# ML estimates for real and hypothetical materials

ML-r2SCAN+U run on RbAlVF6 (Imma) (remark: without LO-TO splitting) finished: highest phonon wavenumber at q = 0 (without LO–TO splitting) = 671 cm-1
ML-r²SCAN run on RbCa3MoClO8 (R3m, rhombohedral) finished: static dielectric constant = 8
ML-r2SCAN+rVV10 run on amorphous Se-Te-As-Ge (9 at.% Te, 7 at.% As and 7 at.% Ge, balance Se) (remark: a learned potential made the glass) finished: elastic modulus (E) = 13 GPa
ML-r2SCAN+rVV10 run on monoclinic HfO2 (10-1)/Cu3TaTe4 (100) (remark: this method failed a lab check) finished: work of separation W_sep = 0.8 J/m^2